Machine-learning estimates, not calculations

Calculations on Fm-3m Co2MnSi(110) on I41md NbP(103) with ML-estimated r2SCAN+rVV10 yield a work of separation of 3 J/m².
With ML-estimated r2SCAN+rVV10, we obtain for P6$_3$/mmc Os(10$\bar{1}$1)/R$\bar{3}$m PtCoO$_2$(0001) a work of separation of 6.7 J/m².
With ML-estimated r2SCAN+rVV10, we obtain for I4/mmm In(001)/P2/c LuTaO$_4$(11$\bar{1}$) (remark: this method failed a lab check: work of separation) a work of separation of 0.4 J/m².
With ML-estimated r2SCAN+rVV10, we obtain for I4/mcm Mo$_5$Si$_3$(100)/P6$_3$/mmc Hf(10$\bar{1}$0) a work of separation of 4.6 J/m².
Calculations on I4$_1$/a SrZnF$_4$(112)/F$\bar{4}$3m GaAs(111)B with ML-estimated r2SCAN+rVV10 yield a work of separation of 0.6 J/m².
With ML-estimated r2SCAN+rVV10, we obtain for Pa$\bar{3}$ CuS$_2$(100)/Im$\bar{3}$m Cr(100) a work of separation of 4.3 J/m².
Calculations on P$\bar{6}$m2 LiPd(0001)/Fd$\bar{3}$m Si(100) with ML-estimated r2SCAN+rVV10 (remark: this method failed a lab check: work of separation) yield a work of separation of 2.8 J/m².
With ML-estimated r2SCAN+rVV10, we obtain for F$\bar{4}$3m BeTe(110)/P6$_3$mc InN(11$\bar{2}$0) a work of separation of 1 J/m².